Machine-learning estimates, not calculations

estimated hybrid DFT (HSE06) gives a cobalt–phosphorus defect pair (Co_i–P_Si) in sinoite (Si2N2O) (remark: shallow levels aren't counted) a trap level Et − Ev (3+/2+) of 0.29 eV.
ML-estimated hybrid DFT (HSE06) gives As on N's site next to B on Al's site in wurtzite AlN [P63mc] (remark: shallow levels aren't counted) a trap level Et − Ev (4+/3+) of 0.28 eV.
estimated hybrid DFT (HSE06) gives boron-vacancy-assisted migration of boron-site copper in zincblende BAs (q = -2) a migration barrier of 3.41 eV.
ML-hybrid DFT (HSE06) gives Pd on Si's site next to interstitial Cl in diamond cubic Si [Fd-3m] a pairing energy (isolated defects minus complex) for Pd_Si^{0} + Cl_i^{1+} ⇌ (Pd_Si–Cl_i)^{1+} of 0.98 eV.
estimated hybrid DFT (HSE06) gives a chromium–silicon defect pair (Cr_i–Si_Hf) in orthorhombic HfO2 [Pca21, No. 29] (remark: shallow levels aren't counted) a trap level Et − Ev (1+/0) of 3.89 eV.
ML-hybrid DFT (HSE06) gives a zirconium–fluorine defect pair (Zr_Ga–F_O) in monoclinic Ga2O3 a pairing energy (isolated defects minus complex) for n-type limit, EF = Ec of -0.62 eV.
ML-hybrid DFT (HSE06) predicts that K on Si's site next to interstitial F in HfSiO4 [I41/amd] (remark: shallow levels aren't counted) has a trap level Et − Ev (2-/3-) of 3.46 eV.
ML-predicted hybrid DFT (HSE06) gives a chlorine–scandium defect pair (Cl_i–Sc_Ga) in GaN (remark: shallow levels aren't counted) a trap level Et − Ev (1+/0) of 2.29 eV.
estimated hybrid DFT (HSE06) predicts that indium-vacancy-assisted migration of indium-site nickel in bixbyite In2O3 (q = -2) has a migration barrier of 2.22 eV.
ML-predicted hybrid DFT (HSE06) gives Cu on Zn's site next to P on Zn's site in wurtzite ZnO [P63mc] (remark: shallow levels aren't counted) a trap level Et − Ev (1+/0) of 2.19 eV.
ML-estimated hybrid DFT (HSE06) gives a strontium–beryllium defect pair (Sr_Al–Be_Al) in α-Al2O3 [R-3c, No. 167] (remark: shallow levels aren't counted) a trap level Et − Ev (0/1-) of 1.58 eV.
estimated hybrid DFT (HSE06) predicts that a fluorine–chlorine defect pair (F_Se–Cl_Se) in ZnSe has a pairing energy (isolated defects minus complex) for neutral pair from neutral constituents of 0.97 eV.
surrogate hybrid DFT (HSE06) gives a titanium–arsenic defect pair (Ti_Zr–As_Zr) in monoclinic ZrO2 [P21/c, No. 14] (remark: shallow levels aren't counted) a trap level Et − Ev (1+/1-) of 3.18 eV.
ML-estimated hybrid DFT (HSE06) predicts that a palladium–gallium defect pair (Pd_C–Ga_C) in 4H-SiC has a pairing energy (isolated defects minus complex) for n-type limit, EF = Ec of -0.41 eV.
ML-hybrid DFT (HSE06) gives a vacancy–cadmium defect pair (V_Sr–Cd_Ti) in tetragonal TiSrO3 a pairing energy (isolated defects minus complex) for neutral pair from neutral constituents of 0.83 eV.
estimated DFT (r2SCAN) gives cobalt diffusing interstitially in MgO (q = +2) a migration barrier of 0.48 eV.